Calculated results with some random noise added

| compound | space group | case | theory | remark | result |
|---|---|---|---|---|---|
| wurtzite GaN | - | pair made of a gallium interstitial and indium at the gallium position | approximate HSE06 | the host may rearrange around In_Ga–Ga_i(-1) | association energy for In_{Ga}^0 + Ga_{i}^+1 + 2 e⁻ -> (In_{Ga}–Ga_{i})^-1 (positive means attraction) 0.25 eV |
| beta-Si3N4 | - | pair made of phosphorus at the silicon position and carbon at the silicon position | approximate HSE06 | - | acceptor ionization energy (0/−1) 3.63 eV |
| theta-Al2O3 | - | pair made of a vacant aluminum site and silicon at the aluminum position | approximate HSE06 | the host may rearrange around Si_Al–v_Al(+1) | association energy for Si_{Al}^+1 + Va_{Al}^0 -> (Si_{Al}–Va_{Al})^+1 (positive means attraction) -0.13 eV |
| Ge-I | - | pair made of substitutional antimony and substitutional carbon | approximate HSE06 | - | association energy for C_{Ge}^0 + Sb_{Ge}^+1 -> (C_{Ge}–Sb_{Ge})^+1 (positive means attraction) -0.12 eV |
| β-Ga2O3 | - | pair made of zinc at the gallium position and magnesium at the gallium position | approximate HSE06 | the host may rearrange around Mg_Ga–Zn_Ga(+1) | donor ionization energy (+1/0) 3.93 eV |
| rhombohedral LiTaO3 | - | cobalt hopping between interstitial positions, triply positive | approximate r2SCAN | At the highest saddle the closed shell isn't the lowest electronic state; If the spin changes on the way, to 2 unpaired electrons, the barrier in r2SCAN could be as low as 1.93 eV; If the spin changes on the way, to 2 unpaired electrons, the barrier in HSE06 could be as low as 1.76 eV; If the spin changes on the way, to 4 unpaired electrons, the barrier in r2SCAN in the smaller cell could be as low as 2.35 eV | 3D migration energy barrier E_m 3.57 eV |
| HfZrO4 | Pc | F on O's site next to W on Hf's site, an ordered alloy | approximate HSE06 | - | association energy for F_{O}^+1 + W_{Hf}^-2 -> (F_{O}–W_{Hf})^-1 (positive means attraction) 0.61 eV |
| GaP | F-43m | H migration by the interstitial mechanism, zinc-blende, charge +1 | approximate r2SCAN | - | 3D migration energy barrier E_m 0.1 eV |